Estimates for ideal, clean interfaces

corundum-type Mg₄Nb₂O₉(0001)/rhombohedral CaCO₃(0001) by surrogate r2SCAN+rVV10 -> work of separation 1.22 J/m²
hexagonal CdS(0001)B/rhombohedral MoS₂(0001) by surrogate r2SCAN+rVV10 -> work of separation 0.36 J/m²
monoclinic ScTaO₄(110)/ReO3-type UO₃(110) by surrogate r2SCAN+rVV10 -> work of separation 1.21 J/m²
face-centered cubic Pt(111)/C15 PrPt₂(110) by surrogate r2SCAN+rVV10 -> work of separation 3.71 J/m²
Sb₂O₃(100) with a Pt₃Sn(111) overlayer by surrogate r2SCAN+rVV10 (remark: this method failed a lab check: a work of adhesion's change between two substrates) -> work of separation 0.74 J/m²
spinel ZnCr₂O₄(100)/cubic CsBr(110) by surrogate r2SCAN+rVV10 -> work of separation 0.57 J/m²
hexagonal Ru(101̄0)/tetragonal MoSi₂(001) by surrogate r2SCAN+rVV10 -> work of separation 5.07 J/m²
cubic Mo₃Ge(100)/orthorhombic Rb₂Se₃(010) by surrogate r2SCAN+rVV10 (remark: this method failed a lab check: work of separation) -> work of separation 1.73 J/m²
P4/mbm Hf3Si2(100) on Fm-3m K2Se(111) by surrogate r2SCAN+rVV10 (remark: this method failed a lab check: work of separation) -> work of separation 0.93 J/m²
delafossite PtCoO₂(011̄2)/orthorhombic MgB₇(010) by surrogate r2SCAN+rVV10 (remark: this method failed a lab check: work of separation) -> work of separation 2.51 J/m²
Im-3m Fe(110) on Pm-3m Ti3AlC(100) by surrogate r2SCAN+rVV10 -> work of separation 4.37 J/m²
Fd-3m LaMg2(110) on I-42d ZnSnSb2(110) by surrogate r2SCAN+rVV10 (remark: this method failed a lab check: work of separation) -> work of separation 1.94 J/m²